This document contains no calculations or measurements, only machine-learned estimates of what each named method would give. Some random noise has been added.

If you need the total complex binding energy (summed formation energies of the neutral constituents minus that of the neutral cluster) for a complex of one vacancy and three In and one As on adjoining lattice sites in germanium (Ge), ML-estimated HSE06 gives about 4.8 eV.
System: substitutional boron at the interface between Nb3Au2 and Ge(111) (remark: an idealized interface); functional: ML-estimated r2SCAN; dopant segregation energy (best interface site relative to the semiconductor interior, negative if the interface is preferred): about -0.76 eV.
The short answer is that the ML-estimated HSE06 E_bind (positive if bound) for neutral pair from neutral constituents for O on Ge's site next to S on Si's site in zinc-blende SiGe (F-43m, an ordered alloy) is about 2.3 eV.
For the binding energy (positive if they attract) (between neutral defects) for the Mn$_{i}$-W$_{Si}$ complex in zinc blende SiGe (chemically ordered alloy), the ML-estimated HSE06 value is 2.23 eV.
Estimated segregation energy per dopant atom for a single aluminum atom replacing Si located at the Si(100)/a-Ta0.9Nb0.1O2.5 boundary (remark: an idealized interface; a learned potential made the glass) (ML-estimated r2SCAN): -1.05 eV.
Question: For the Re(0001)/Ta-ended CuAl2-structured Ta2B(001) stack with boron at 2.0 atoms per nm² between the layers (remark: this method has passed no lab check, and failed one on pairs that react), what is the relaxed work of separation in ML-estimated r2SCAN+rVV10? Answer: 5.5 J/m².
For Ti at an interstitial site neighboring Na at an interstitial site (Ti_i–Na_i) in cubic diamond (C), we find the ML-estimated HSE06 complex binding energy for neutral defects (positive = bound) to be about 4.9 eV.
Estimated complex binding energy (sum of the two neutral formation energies minus that of the neutral pair) for a defect pair in 1L MoS2 with hydrogen on the S sublattice next to chlorine at a site normally held by S (ML-estimated HSE06): 1.08 eV.
If ML-estimated HSE06 is used for the dopant-decorated vacancy SeSb2V in diamond-cubic germanium (remark: all defects neutral), the resulting cumulative binding energy is 5.3 eV.
For the relaxed work of separation of the Sr(001)-on-Ti-ended aluminium diboride-structured TiB2(0001) interface carrying 10.8 atoms of chlorine per square nanometre (remark: not checked against measurements), ML-estimated r2SCAN yields 0.5 J/m².
Our ML-estimated HSE06 estimate of the total complex binding energy (summed formation energies of the neutral constituents minus that of the neutral cluster) for a monovacancy with two In and one Te substituted in its first shell in diamond cubic Si (Fd-3m) is about 6.17 eV.
